formula & functional & remark & static dielectric constant ε0 \\
\hline
a-Nb0.53Si0.33Al0.14O2.195 & ML-r²SCAN & a learned potential made the glass & 10.8 \\
amorphous Si50Hf50 oxynitride with 50% N & ML-r²SCAN & a learned potential made the glass & 14.2 \\